Surrogate-model predictions

crystal; space group; case; functional; remark; result
wurtzite BeO; -; single Mg atom replacing Be adjacent to the Ga_O substitutional defect; estimated HSE06; -; binding energy (positive if they attract) (between neutral defects) 0.83 eV
In2O3; -; Ta interstitial carrying total charge +2, bixbyite; ML-estimated HSE06; -; migration barrier 1.86 eV
zinc-blende GaSb; -; nearest-neighbour pair of the In-on-Ga substitution and a single Ga atom replacing Sb; ML-estimated HSE06; -; binding energy of the 0 complex 0.35 eV
GaAs; F-43m; C hopping via vacancies, zinc-blende, on As's site, paired with a vacancy of As, charge 0; estimated r2SCAN; -; long-range migration barrier 2.45 eV
Si2N2O; Cmc21; In on the Si sublattice adjacent to Zn substituting for Si; surrogate HSE06; shallow levels aren't counted; thermodynamic charge transition level (+1/0) from the valence band 0.18 eV
m-HfO2; -; nearest-neighbour pair of a single N atom replacing O and Lu at a site normally held by Hf; estimated HSE06; shallow levels aren't counted; +2/+1 thermodynamic level below the CBM 4.16 eV
diamond-cubic Ge; Fd-3m; Zn on Ge's site next to Zn on Ge's site; surrogate HSE06; shallow levels aren't counted; transition level above valence band (-1/-2) 0.15 eV
wurtzite GaN; P63mc; 1NN complex of C at an interstitial site with a single C interstitial; ML-predicted HSE06; shallow levels aren't counted; E(+2/+1) − E_VBM 1.3 eV
hexagonal La2O3; -; complex of germanium at a lanthanum site and rhenium at a lanthanum site; surrogate HSE06; -; binding energy for E_F pinned at mid-gap 0.41 eV
ZrSiO4; I41/amd; C_O–V_O complex carrying total charge -2, zircon-type; ML-predicted r2SCAN; -; migration energy 3.85 eV
rhombohedral perovskite LaAlO3; -; complex of one Nb atom in place of a host Al atom and substitutional Sr on the La site at nearest-neighbour separation; estimated HSE06; shallow levels aren't counted; 0/-1 thermodynamic level (from VBM) 4.55 eV
4H-SiC; -; Be on C's site next to S on C's site; estimated HSE06; -; fixed-charge binding energy for Be_C(-2) + S_C(+2) → Be_C–S_C(0) 2.01 eV
bulk 2H-MoS2; -; P_S-Sr_Mo pair; ML-predicted HSE06; -; binding energy with pair and constituents neutral 1.14 eV
α-quartz SiO2; -; single C atom replacing O next to Ba on the Si sublattice; ML-HSE06; shallow levels aren't counted; transition level above valence band (-1/-2) 5.91 eV
beta-Ga2O3; -; nearest-neighbor pair of a Zr atom occupying a Ga site and Mo at a Ga site; ML-predicted HSE06; -; binding energy (positive if they attract) (Mo_Ga(+1) + Zr_Ga(+1) → Mo_Ga–Zr_Ga(+2)) -0.3 eV
Sc2O3; -; Nb_Sc–V_Sc pair in the -1 charge state, bixbyite; ML-predicted r2SCAN; -; rate-limiting migration barrier 3.39 eV
wurtzite AlN; -; nearest-neighbour pair of Al at an interstitial site and Li substituting for Al; ML-predicted HSE06; -; binding energy for all-neutral constituents 9.63 eV
orthorhombic YF3; -; La_int [+3]; ML-HSE06; -; migration enthalpy 2.13 eV
rock-salt TiN; -; Ag_N + V_N complex; ML-r2SCAN; -; rate-limiting migration barrier 3.45 eV
ZrO2; P21/c; interstitial Co [+3], monoclinic; ML-HSE06; -; diffusion barrier 3.43 eV
α-Al2O3; -; nearest-neighbour configuration of Se substituting for O and a single H interstitial; estimated HSE06; -; defect-pair binding energy for Se_O(0) + H_i(-1) → Se_O–H_i(-1) 0.22 eV
wurtzite ZnO; -; Cu on Zn's site next to interstitial Fe; ML-estimated HSE06; -; defect-pair binding energy for Cu_Zn(0) + Fe_i(+3) → Cu_Zn–Fe_i(+3) 0.59 eV
c-Si; -; Mn_Si-Ni_i complex; ML-estimated HSE06; -; binding energy of the neutral pair 0.36 eV
CuAu-I ordered InGaAs2; P-4m2; complex of a single Be atom replacing Ga and a single Sb atom replacing In at nearest-neighbour separation, an ordered alloy; surrogate HSE06; -; association energy for Be_Ga(-1) + Sb_In(+2) → Be_Ga–Sb_In(+1) 0.5 eV